ML-r²SCAN predicts that an amorphous SiO2–HfO2 dielectric stack incorporating a layer of As–Nb–O with cation fractions of 75% As and 25% Nb (remark: a learned potential made the glass; this method failed a lab check; the HfO2 is largely crystalline) has a shift in threshold voltage of -0.447 V.
ML-r²SCAN with HSE06's shift predicts that amorphous Ge16Sr36Se48 (remark: a learned potential made the glass; this method failed a lab check) has an estimated Tauc-plot optical bandgap of 2.15 eV.
ML-HSE06 gives BaMgTa4O12 (C2/m) a static dielectric constant ε_0 of 30.0.
ML-r²SCAN with hybrid band edges gives amorphous TaBO4 on a GaN substrate (remark: a learned potential made the glass; this method failed a lab check) an electron barrier height of 1.73 eV.
ML-r²SCAN+rVV10 gives P42/mnm TiO2(110) on R-3m HgIn(01-12) (remark: this method failed a lab check) a work of interfacial separation of 0.74 J/m2.
ML-r²SCAN with HSE06 band edges predicts that Fe_Sb in Sb2S3 (P-1) (growth conditions giving the lowest defect formation energy) (remark: further charges may be stable) has a defect formation energy E^f for a mid-gap Fermi level of 1.29 eV.
ML-r²SCANh gives Sr3Pb4Cu2S8 (P-1) an estimated E_g of 1.81 eV.
ML-r²SCAN predicts that Cs2LiGaF6 (R-3m) has an elastic shear modulus of 17.9 GPa.
ML-r²SCAN with HSE06's shift gives a-Ta2O5–TiO2–TeO2–Nb2O5 (29.3 mol% Ta2O5, 39.5 mol% TiO2, 24.5 mol% TeO2, 6.8 mol% Nb2O5) (remark: a learned potential made the glass; this method failed a lab check) an estimated Tauc-plot optical bandgap of 4.07 eV.
ML-HSE06 gives Cs2Er4Sc2Cu6S13 (P-1) (remark: 4f levels left out) an estimated E_g of 2.20 eV.
ML-r²SCAN+rVV10 gives a-ZrO2–BaO (77 mol% ZrO2, 23 mol% BaO) (remark: a learned potential made the glass) a formation energy of -3.60 eV/atom.
ML-HSE06 with spin–orbit coupling gives In0.1875Al0.75Ga0.0625As/Al0.5Ga0.5As on Al0.1875Ga0.8125As(001) (remark: this method failed a lab check) a conduction-band edge of Al0.5Ga0.5As above that of In0.1875Al0.75Ga0.0625As of 0.18 eV.
ML-r²SCAN gives Ga2Co2Rh2W (R-3m) an E_f of -0.24 eV/atom.
ML-r²SCAN predicts that a film of Hf2Au on Si(001), with segregated B has an energy per unit interface area of 0.50 J/m2.
ML-r²SCAN gives the YPt2Al2(101) surface (P4/nmm) a workfunction of 3.54 eV.
ML-r²SCAN+rVV10 with HSE06 band edges gives tetragonal SrHBr(001) covered by cubic BP(110) a valence-band edge of BP above that of SrHBr of 0.86 eV.
ML-r²SCAN gives Zr5Al2Sb (I4/mcm) an elastic shear modulus of 57 GPa.
ML-r²SCAN predicts that Ba3Pt7Ni2 (R-3m) has a ρ(300 K) of 49 μΩ·cm.
ML-r²SCAN+rVV10 with HSE06 band edges gives P42/mnm MoO2(001) on P63mc AlN(11-20) (remark: this method failed a lab check) an electron Schottky barrier of 3.34 eV.
ML-r²SCAN predicts that NiSbSe (Immm) has an estimated E_g of 0.00 eV.
an ML model of a learned potential predicts that amorphous Si17Ge15Se68 has a ρ of 3.40 g/cm^3.
ML-r²SCAN+rVV10 with HSE06 band edges gives the cubic Ta(111)/orthorhombic MgB7(011) interface (remark: this method failed a lab check) an electron Schottky barrier of 0.81 eV.
ML-r²SCAN with HSE06 band edges gives a film of La5Si3 on 4H-SiC(0001) (remark: this method failed a lab check) an electron Schottky barrier of 1.06 eV.
ML-r²SCAN+rVV10 gives Ba2InTaO6 (P21/c) a m_h* of 2.63 mₑ.